Machine-learning estimates, not calculations

{"compound": "orthorhombic HfGe2(010) covered by orthorhombic TiSi(110)", "method": "ML-estimated r2SCAN+rVV10", "work of separation per unit area [J m⁻²]": 2.53}
{"compound": "monoclinic NdPO4(010) covered by hexagonal PtSb(10-11)", "method": "ML-estimated r2SCAN+rVV10", "remark": "this method failed a lab check: work of separation", "work of separation per unit area [J m⁻²]": 0.48}
{"compound": "tetragonal MoB(001) covered by cubic DyH2(111)", "method": "ML-estimated r2SCAN+rVV10", "work of separation per unit area [J m⁻²]": 2.63}
{"compound": "cubic ScPtSb(100) covered by cubic YP(100)", "method": "ML-estimated r2SCAN+rVV10", "remark": "this method failed a lab check: work of separation", "work of separation per unit area [J m⁻²]": 1.33}
{"compound": "P-6m2 WN(0001) on P63/mmc C(0001)", "method": "ML-estimated r2SCAN+rVV10", "work of separation per unit area [J m⁻²]": 1.01}
{"compound": "rhombohedral BaGeF6(11-20) covered by cubic Nb3Pt(111)", "method": "ML-estimated r2SCAN+rVV10", "remark": "this method failed a lab check: work of separation", "work of separation per unit area [J m⁻²]": 0.94}
{"compound": "P2/c MgWO4(110) on Ama2 Sr2SnS4(010)", "method": "ML-estimated r2SCAN+rVV10", "work of separation per unit area [J m⁻²]": 0.65}
{"compound": "orthorhombic TaNi3(010) covered by cubic AuZn(110)", "method": "ML-estimated r2SCAN+rVV10", "work of separation per unit area [J m⁻²]": 3.58}
{"compound": "R-3m BaNiF6(11-20) on R-3m RbHoSe2(10-14)", "method": "ML-estimated r2SCAN+rVV10", "work of separation per unit area [J m⁻²]": 0.88}
{"compound": "tetragonal Ta2B(101) covered by orthorhombic CrB(010)", "method": "ML-estimated r2SCAN+rVV10", "work of separation per unit area [J m⁻²]": 5.81}
{"compound": "orthorhombic NdScO3(100) covered by tetragonal Ta2B(001)", "method": "ML-estimated r2SCAN+rVV10", "remark": "this method failed a lab check: work of separation", "work of separation per unit area [J m⁻²]": 2.27}
{"compound": "Na(110) coating on KCl(110)", "method": "ML-estimated r2SCAN+rVV10", "remark": "this method failed a lab check: a work of adhesion's change between two substrates", "interface separation energy [J m⁻²]": 0.29}